# Predictions of a model fitted to DFT for possibly hypothetical materials (not simulated directly)

Within ML-r2SCAN+rVV10, NiAs-type STi is found to have a modulus of rigidity of 91 GPa.
amorphous Ga2O3–ZnO–SiO2 (52.7 mol% Ga2O3, 27.5 mol% ZnO, 19.8 mol% SiO2) was studied in ML-r²SCAN (remark: a learned potential made the glass), where its static dielectric constant equals 10.3.
Within ML-r2SCAN+rVV10 with HSE06 band edges, La on Ca's site in CaSn3S4 [Pm] (remark: further charges may be stable) is found to have an E(0/−1) - E_VBM of 1.05 eV.
Within ML-HSE06, the (110) monoclinic F2Sn surface [C2/c, No. 15] (from the bulk band edges) is found to have a VBM depth below vacuum of 5.92 eV.
the (-121) triclinic Cd11Hg6S12Se6Te surface [P1, No. 1] was studied in ML-r2SCAN+rVV10, where its surface energy σ equals 0.41 J/m^2.
Within an ML model of the study of adsorption in HSE06 (starting from r2SCAN's structures), the (110) tetragonal O6SnZr2 surface [P42/mnm, No. 136] is found to have a H adsorption energy (HSE06) of -0.91 eV.
Within ML-r2SCAN+rVV10, Ni(111) bonded to Al-terminated Ti2AlN(0001) (remark: this method failed a lab check) is found to have an ideal work of separation (W_sep) of 4.35 J/m^2.
the (001) tetragonal GeLa4Se3 surface [I4/mmm, No. 139] was studied in ML-r²SCAN, where its surface energy σ equals 0.64 J/m^2.